formula & symmetry & system & functional & remark & result \\
\hline
K$_{3}$Na$_{4}$B$_{27}$H$_{24}$F$_{12}$ & P4$_{2}$/nmc, no. 137 & fluorine interstitial (F$_\text{i}$) & ML-r2SCAN with HSE06 band edges & further charges may be stable & (1+/0) defect level above the top of the valence band 1.2 eV \\
Ca$_{2}$NdGdAg$_{2}$F$_{12}$ & P2$_{1}$/c, no. 14 & - & ML-r2SCAN & - & electron band mass 0.7 m0 \\
1L-MoS$_{2}$/cobalt(0001) interface & - & - & ML-r2SCAN+rVV10 & - & unrelaxed work of adhesion 1.3 J m-2 \\
amorphous Be0.5Ti0.5O1.09N0.27 on monolayer WS2 & - & - & ML-r2SCAN with hybrid band edges & a learned potential made the glass; this method failed a lab check & conduction-edge offset (Be$_{0.5}$Ti$_{0.5}$O$_{1.09}$N$_{0.27}$ minus WS$_{2}$) 0.6 eV \\